- LaAlO3/YIn0.5Lu0.5O3 interface grown on BiIn0.75Lu0.25O3(001): an ML model of a dielectric-dependent hybrid+SOC (remark: this method failed a lab check) hole barrier from the first layer into the second 0.06 eV
- Ba0.5Pb0.5SnO3/Ba0.5Pb0.5HfO3 interface grown on PbHfO3(001): an ML model of a dielectric-dependent hybrid+SOC (remark: this method failed a lab check) hole barrier from the first layer into the second -0.53 eV
- β-(Al0.75Ga0.25)2O3/β-Al0.75In0.5Ga0.75O3 interface grown on β-Al0.75In0.5Ga0.75O3(010): an ML model of a dielectric-dependent hybrid+SOC (remark: this method failed a lab check) hole barrier from the first layer into the second -0.14 eV
- β-Al1.5Ga0.5O3/β-Al0.5In0.25Ga1.25O3 on β-Al1.25In0.5Ga0.25O3(001): an ML model of a dielectric-dependent hybrid+SOC (remark: this method failed a lab check) hole barrier from the first layer into the second -0.33 eV